Machine-learning estimates, not calculations

Si2N2O (Cmc21), Fe migration by the interstitial mechanism, orthorhombic, charge +3 by ML-estimated HSE06 hybrid DFT -> migration barrier 0.67 eV
4H-carborundum, migration of the titanium interstitial, neutral charge state by estimated r2SCAN meta-GGA -> migration barrier 2.7 eV
ZrO2 (P42/nmc), Mo migration by the interstitial mechanism, tetragonal, charge +3 by ML-predicted r2SCAN meta-GGA -> migration barrier 2.55 eV
zinc-blende boron nitride, migration of the ruthenium interstitial, 2+ charge state by ML-predicted r2SCAN meta-GGA -> migration barrier 2.37 eV